Estimated by a model fitted to DFT

The +6 state of W on interstitial sites in HfO2 (monoclinic) was studied in ML-r2SCAN, where its migration barrier equals 2.42 eV.
Within ML-HSE06, Se on C's site next to Ti on Si's site in 4H-SiC (remark: shallow levels aren't counted) is found to have a ε(+2/+1) − E_V of 1.86 eV.
Within ML-estimated HSE06, Ge on Zr's site next to Sn on Zr's site in monoclinic ZrO2 (remark: shallow levels aren't counted) is found to have a transition level for +1/0 relative to the VBM of 0.6 eV.
The nearest-neighbour configuration of the Nb_Al substitutional defect and one F atom in place of a host O atom in alpha-Al2O3 [R-3c] was studied in ML-predicted HSE06 (remark: shallow levels aren't counted), where its thermodynamic charge transition level (+3/+2) from the valence band equals 3.24 eV.